Estimated by a model fitted to DFT

compound  theory  remark  result
Nb$_2$C(100) on a WB$_2$(0001) substrate  ML-estimated r²SCAN+rVV10  -  interface separation energy 4.61 J/m^2
PtGe$_2$(101) on an ErAs(100) substrate  ML-estimated r²SCAN+rVV10  -  interface separation energy 1.45 J/m^2
Fd-3m YIr2(110) on R3c BiAlO3(11-20)  ML-estimated r²SCAN+rVV10  this method failed a lab check: work of separation  interface separation energy 3.13 J/m^2
Pm-3m CoAl(100) on Pm-3m LuPd(111)  ML-estimated r²SCAN+rVV10  -  interface separation energy 4.01 J/m^2
SiTe$_2$(10$\bar{1}$0) on a SrAgP(0001) substrate  ML-estimated r²SCAN+rVV10  this method failed a lab check: work of separation  interface separation energy 1.13 J/m^2
Ba(110) on Al$_2$O$_3$(11$\bar{2}$0) (corundum type)  ML-estimated r²SCAN+rVV10  this method failed a lab check: a work of adhesion's change between two substrates  work of interfacial separation per unit area 1.31 J/m^2
IrSi(011) on a NbTe$_2$(10$\bar{1}$) substrate  ML-estimated r²SCAN+rVV10  -  interface separation energy 0.91 J/m^2
TiSi$_2$(010) [Cmcm] on a Sc$_3$InN(100) substrate  ML-estimated r²SCAN+rVV10  -  interface separation energy 2.76 J/m^2
Nd(0001) on a Cs(110) substrate  ML-estimated r²SCAN+rVV10  -  interface separation energy 0.45 J/m^2
Fe$_3$Al(111) on a TaSe$_3$(001) substrate  ML-estimated r²SCAN+rVV10  -  interface separation energy 2.13 J/m^2
Cu$_2$SnTe$_3$(010) on a Ba$_2$CaWO$_6$(112) substrate  ML-estimated r²SCAN+rVV10  this method failed a lab check: work of separation  interface separation energy 0.67 J/m^2
Co$_2$AlSi$_2$(0001) on an AlAs(110) substrate  ML-estimated r²SCAN+rVV10  this method failed a lab check: work of separation  interface separation energy 1.32 J/m^2
P63/mmc Cd(0001) on P63/mmc MoTe2(0001)  ML-estimated r²SCAN+rVV10  this method failed a lab check: work of separation  interface separation energy 0.5 J/m^2
P21/m Ir4Si5(001) on P-3m1 PdTe2(0001)  ML-estimated r²SCAN+rVV10  -  interface separation energy 1.45 J/m^2
I41/amd Mo2N(001) on Fm-3m TaN(100)  ML-estimated r²SCAN+rVV10  -  interface separation energy 4.37 J/m^2
P63/mmc Pt2B(0001) on R-3c Al6Ge5(10-11)  ML-estimated r²SCAN+rVV10  this method failed a lab check: work of separation  interface separation energy 3.15 J/m^2